Surrogate-model predictions for possibly hypothetical materials (not first-principles results).

We ran ML-r2SCAN+rVV10 on amorphous tin gallium phosphorus oxide (Ga/(Sn+Ga+P) = 0.22, P/(Sn+Ga+P) = 0.04) (remark: a learned potential made the glass) and found that its density is 6.18 g/cm^3. When crystalline Nb3Ag on amorphous ZrO2 with 2 O/nm² between them is calculated with ML-DFT (r2SCAN) (remark: a learned potential made the glass; this method failed a lab check), the effective work function is 3.74 eV. We ran ML-DFT (r2SCAN) on a neutral S-site vacancy in barium zirconium sulfide (space group Pnma, No. 62) (S-rich) and found that its E_f is 3.17 eV. When Al6Mn6Sc (space group Immm, No. 71) is calculated with ML-DFT (r2SCAN), the rigidity modulus is 79 GPa. When the (111) surface of Zr3As (space group Pm-3n, No. 223) is calculated with ML-DFT-PBEsol, the electron work function is 3.46 eV. We ran ML-DFT (r2SCAN) on amorphous Ca-Zr-Ti (20 at.% Zr and 13 at.% Ti, balance Ca) (remark: a learned potential made the glass; the modulus is about 15% above a fully relaxed glass's) and found that its tensile modulus is 22.0 GPa. When amorphous S22Ge22Hf17Te39 is calculated with ML-r2SCAN with HSE06's shift (remark: a learned potential made the glass; this method failed a lab check), the predicted band gap energy by the Tauc method is 1.02 eV. When P substituting for O in TiGa4O8 (space group C2/m, No. 12) (in the growth that favours it most) is calculated with ML-r2SCAN with HSE06 band edges (remark: further charges may be stable), the formation energy (EF = Eg/2) is 1.60 eV. When La6BiSe5 (space group C2/m) is calculated with ML-r2SCAN+rVV10, the enthalpy of formation is -2.12 eV atom⁻¹. We ran ML-hybrid DFT (HSE06) on MnRbHAs3O10 (space group C2/c, No. 15) and found that its high-frequency dielectric constant is 2.88. We ran ML-DFT (r2SCAN) on the (011) surface of Ba3AgAu (space group Pnma) and found that its Ead of H using r²SCAN is -0.56 eV. When Ru(11-20)/single-layer GeS is calculated with ML-r2SCAN+rVV10 with HSE06 band edges (remark: this method failed a lab check), the n-type barrier height is 0.91 eV. When the (001) surface of BaZrN2 (space group P4/nmm) (from the bulk band edges) is calculated with ML-DFT (r2SCAN), the ionization potential (IP) is 2.22 eV. When Te on As's site in In4As3P (space group P-43m) is calculated with ML-hybrid DFT (HSE06) (remark: further charges may be stable), the donor level (+1/0) above Ev is 0.69 eV. When the (120) surface of Fe5Ti4Pr (space group P4/m, No. 83) is calculated with ML-DFT (r2SCAN), the electron work function is 3.35 eV. When Zr3Cr2Mg3O12 (space group Ia-3d, No. 230) (at 300 K) is calculated with ML-r2SCAN+U, the isotopically pure lattice thermal conductivity is 3.5 W m⁻¹ K⁻¹.